Ta2AlC/AlN(10-10) by ML-r²SCAN → interface energy 2.0 J/m²
RaCa2H6 (Immm) by ML-r²SCAN → hole mass 0.6 m_e
Ta2NbCo3Si3 (Amm2), (001) surface by ML-r²SCAN → surface energy 2.8 J/m2
Y2Mn2O5 (Pnma), (001) surface by ML-r²SCAN+U+rVV10 → ionization energy 4.4 eV
Cu2CdSiS4 (Pmn21), (101) surface by ML-RPBE → adsorption energy of H by RPBE 1.2 eV
La6MoO12 (R-3) by ML-r²SCAN → bulk modulus 128 GPa
Rb3SiTe3 (C2/c), (010) surface by ML-r²SCAN+rVV10 → ionization energy 3.3 eV
CaTm2O4 (Cmcm) by ML-r²SCAN → electronic permittivity by r2SCAN 3.9
Te(10-10)/Cu(100) junction, lattice match 4 by ML-r²SCAN+rVV10 (remark: this method failed a lab check) → work of separation 1.5 J/m²
P0.25Te0.22Se0.53 glass by ML-r²SCAN (remark: a learned potential made the glass) → static dielectric constant 15
Li3TaO4 (lithium orthotantalate) (I4/mmm) by ML-HSE → electronic permittivity 3.8
CaTi2O5 (P-1), Tb dopant on a Ca site (Tb_{Ca}) by ML-DD-RSH-CAM (remark: further charges may be stable; 4f levels left out) → transition level above valence band (+1/0) 4.5 eV
Nb(111)/tetragonal BaTiO3(210) junction, lattice match 3 by ML-r²SCAN+rVV10 (remark: this method failed a lab check) → work of separation 2.2 J/m²
OsCd3Te8Sn4As16 (I-4m2), (100) surface by ML-r²SCAN+rVV10 → surface energy 0.4 J/m2
ZrS2 monolayer on a RhTe2 electrode by ML-r²SCAN+rVV10 → unrelaxed work of separation 0.3 J/m²
Pd (Fm-3m), dilute Mg solute by ML-r²SCAN → heat of solution from its element -2.2 eV